KZn2Po2 in P2/c, (11-1) face by ML-RPBE → E_ads of NH2 (RPBE) 0.54 eV
NbFeRhZn in F-43m, (210) face by ML-RPBE → E_ad of H using RPBE -0.58 eV
Na2ZrI6 in R-3, (11-23) face by an ML model of the study of adsorption in HSE06+D4 (starting from r2SCAN+rVV10's structures) → adsorption energy E_ads of CO calculated using HSE06 with the D4 dispersion correction -0.45 eV
Zr5GeTe3 in P63/mcm, (10-10) face by an ML model of the study of adsorption in HSE06 (starting from r2SCAN's structures) → ΔE_O* (HSE06) -2.42 eV
Ni3MnTe4 in P-43m, (100) face by ML-r2SCAN → H2O adsorption energy (r2SCAN) -0.57 eV
TiScO4 in P2/c, (11-1) face by an ML model of the study of adsorption in HSE06 (starting from r2SCAN's structures) → ΔE_F* (HSE06) 1.02 eV
CuS in Cmcm, (170) face by ML-r2SCAN → energy of hydrogen adsorption with the regularized-restored SCAN (r²SCAN) functional -0.14 eV
ordered BeTe0.8Se0.2 in I-4, (120) face by an ML model of the study of adsorption in HSE06 (starting from r2SCAN+rVV10's structures) → ΔE_O* (HSE06) 0.71 eV
CsYTe2 in R-3m, (10-14) face by an ML model of the study of adsorption in HSE06+D4 (starting from r2SCAN's structures) → energy of adsorption of chlorine from D4-corrected HSE06 -0.42 eV
Y5CuGa4 in P4/mmm, (102) surface by ML-r2SCAN → energy of oxygen adsorption with the regularized-restored SCAN (r²SCAN) functional -2.90 eV
Ir23Au17 in P1, (001) surface by an ML model of the study of adsorption in HSE06 (starting from r2SCAN's structures) → CO adsorption energy (HSE06) -0.55 eV
LaIr4Ga6 in I-42m, (110) surface by ML-RPBE → E_ad of N using RPBE -0.09 eV
Co2Ru3 in P-3m1, (01-11) face by ML-RPBE → E_ad of H using RPBE -0.47 eV
CdInBr3 in Pnma, (001) face by ML-r2SCAN → NH3 adsorption energy (r2SCAN) -0.56 eV
CsCeTe4 in P4/nbm, (001) face by ML-r2SCAN → energy of sulfur adsorption with the regularized-restored SCAN (r²SCAN) functional -0.15 eV
GaAl3P4 in P-43m, (110) surface by an ML model of the study of adsorption in HSE06+D4 (starting from r2SCAN+rVV10's structures) → energy of adsorption of oxygen from D4-corrected HSE06 0.17 eV
MnFe in C2/m, (100) face by an ML model of the study of adsorption in HSE06+D4 (starting from r2SCAN's structures) → adsorption energy E_ads of CO calculated using HSE06 with the D4 dispersion correction -2.05 eV
TiIrCl6 in Fdd2, (110) surface by an ML model of the study of adsorption in HSE06+D4 (starting from r2SCAN's structures) → adsorption energy E_ads of CO calculated using HSE06 with the D4 dispersion correction -1.75 eV
SiRhW2 in P21/c, (210) face by ML-r2SCAN → energy of hydrogen adsorption with the regularized-restored SCAN (r²SCAN) functional -0.85 eV
CaCu3Zn2 in Cmcm, (010) face by ML-RPBE → E_ads of CO (RPBE) -0.70 eV
PuBr3 in Fddd, (111) surface by ML-r2SCAN → energy of fluorine adsorption with the regularized-restored SCAN (r²SCAN) functional -0.39 eV
Y2Zr2C3 in C2/m, (31-1) surface by ML-RPBE → E_ad of Cl using RPBE -2.73 eV
ordered Hf1.5Zr0.5Pt in P4mm, (001) face by ML-RPBE → E_ad of H using RPBE -0.46 eV
GeIr2S6 in Cmmm, (010) face by ML-r2SCAN → energy of oxygen adsorption with the regularized-restored SCAN (r²SCAN) functional 1.95 eV
SrY9Ga2S8 in P2/m, (201) face by an ML model of the study of adsorption in HSE06 (starting from r2SCAN's structures) → ΔE_O* (HSE06) -1.29 eV
Sc2Ru3Sn5 in I-43m, (211) face by ML-RPBE → E_ads of CO (RPBE) -2.04 eV
ThCu5Au in Pnma, (011) face by ML-RPBE → E_ad of H using RPBE -0.37 eV
YMg in Pm-3m, (100) face by ML-r2SCAN → energy of oxygen adsorption with the regularized-restored SCAN (r²SCAN) functional -3.69 eV
Co7Ge2 in P-3m1, (10-13) face by ML-RPBE → E_ad of H using RPBE -0.55 eV
BaYGa3O7 in Cmm2, (010) face by an ML model of the study of adsorption in HSE06 (starting from r2SCAN's structures) → ΔE_H* (HSE06) 0.20 eV
Pd6Ir4Ga9Al in C2/m, (001) surface by an ML model of the study of adsorption in HSE06+D4 (starting from r2SCAN's structures) → energy of adsorption of hydrogen from D4-corrected HSE06 -0.45 eV
Sr4SnGe in R-3m, (0001) surface by ML-RPBE → E_ad of O using RPBE -0.56 eV